Properties predicted by machine learning for known or invented materials (not calculations).

[ML-r2SCAN+D3] non-crystalline Te-Si-Ge-Ga (15 at.% Si, 13 at.% Ge and 12 at.% Ga, balance Te) (remark: a learned potential made the glass): estimated gap without tail states = 1.13 eV
[ML-HSE06] AgMg2InTe4 (space group I-42m, No. 121), scandium-on-magnesium substitution (remark: further charges may be stable): transition level above valence band (+1/0) = 1.71 eV
[ML-r²SCAN] Y2AuSb4 (space group P-4m2, No. 115): formation energy = -0.79 eV/atom
[ML-r²SCAN] non-crystalline Ge-Se-Te-As (31 at.% Se, 17 at.% Te and 6 at.% As, balance Ge) (remark: a learned potential made the glass): static dielectric constant = 22.6
[ML-r²SCAN] Hf3Ag8Rh (space group R3m, No. 160), neutral silver vacancy, Ag-rich: formation energy = 0.78 eV
[ML-r²SCAN] ThCu4Fe8 (space group I4/mmm, No. 139), (101) surface: surface energy = 1.90 J/m2
[ML-r²SCAN] Ag10Pd12PtAu (space group Cm, No. 8): formation energy = -0.04 eV/atom
[ML-r2SCAN and r2SCAN+rVV10] ZrSeSO8 (space group P21, No. 4): electronic permittivity = 2.98
[ML-r²SCAN] Ti5ZnSb2 (space group I4/mcm, No. 140): formation energy = -0.50 eV/atom
[an ML model of a dielectric-dependent hybrid + spin-orbit coupling] β-Al1.25In0.5Ga0.25O3/β-In0.5Al1.5O3 heterojunction grown on β-Al1.5In0.5O3(001) (remark: this method failed a lab check): electron barrier from the first layer into the second = 0.38 eV
[ML-r²SCAN] Ti (space group P63/mmc, No. 194), Se at infinite dilution: heat of solution from its element = -1.10 eV
[ML-r²SCAN] ordered Sn0.75Ge1.25O3 (space group R-3, No. 148), (11-20) surface: ionization potential = 5.72 eV